| compound | space group | theory | bulk elastic modulus [GPa] |
|---|---|---|---|
| niobium yttrium silicide (Nb2YSi2) | C2/m, No. 12 | ML-r2SCAN meta-GGA | 142 |